formula & symmetry & method & single-crystal elastic constant C12 [GPa] \\
\hline
CoTe2Se4 & C2/m & ML-r²SCAN+rVV10 & 30 \\
Mg8Zr7Zn7In8GaPt & Pmmm & ML-r2SCAN & 58 \\
Ca2PtIrN & P4/mmm & ML-r2SCAN & 40 \\
CaMg3Al3Ir6 & C2/m & ML-r2SCAN & 101 \\
V6CrGa & Pm-3 & ML-r2SCAN & 99 \\
Zr2Bi & C2/m & ML-r2SCAN & 68 \\
Sr2Cr3O8 & P-1 & ML-r²SCAN+U & 95 \\
Ag2MgSnTe2Se2 & Fmm2 & ML-r²SCAN+rVV10 & 29 \\
MnRu2Ir & P1 & ML-r2SCAN & 157 \\
Pd3CuO & Cmcm & ML-r2SCAN & 142 \\
SrMgTe4In2 & Pm & ML-r2SCAN & 21 \\
Fe2Pd3B & P4/mmm & ML-r2SCAN & 131 \\